Learned estimates of DFT results for known or invented materials

1. La<sub>3</sub>P<sub>5</sub>S<sub>8</sub>Se<sub>12</sub>Y<sub>2</sub> in #2: ML-r2SCAN+rVV10 and r2SCAN IR intensity of the most intense mode 1021 km/mol
2. ErNaS<sub>20</sub>Sn<sub>7</sub>Te<sub>2</sub> in #1: ML-r2SCAN+rVV10 and r2SCAN IR intensity of the most intense mode 1396 km/mol
3. Li2SbF5 in P212121: ML-DFT-r2SCAN IR intensity of the most intense mode 326 km/mol
4. Sc<sub>10</sub>Se<sub>6</sub>Te<sub>9</sub> in #9: ML-r2SCAN+rVV10 and r2SCAN IR intensity of the most intense mode 1821 km/mol
5. As<sub>2</sub>H<sub>3</sub>KO<sub>7</sub> in #12: ML-DFT-r2SCAN IR intensity of the most intense mode 4422 km/mol
6. BiO<sub>7</sub>Y<sub>3</sub> in #2: ML-DFT-r2SCAN IR intensity of the most intense mode 1095 km/mol
7. Mg6Zn2Cd3NiO12 in P21: ML-r2SCAN+rVV10 and r2SCAN IR intensity of the most intense mode 1799 km/mol
8. Ac6Al2GeS14 in P3: ML-DFT-r2SCAN IR intensity of the most intense mode 1840 km/mol
9. F<sub>6</sub>SrTi in #13: ML-r2SCAN+rVV10 and r2SCAN IR intensity of the most intense mode 697 km/mol
10. Se<sub>6</sub>Si<sub>2</sub>Te in #12: ML-r2SCAN+rVV10 and r2SCAN IR intensity of the most intense mode 1370 km/mol
11. B<sub>4</sub>BaO<sub>11</sub>Zn<sub>4</sub> in #38: ML-DFT-r2SCAN IR intensity of the most intense mode 3641 km/mol
12. O<sub>7</sub>Sc<sub>2</sub>V<sub>2</sub> in #227: ML-PBEsol+U IR intensity of the most intense mode 6235 km/mol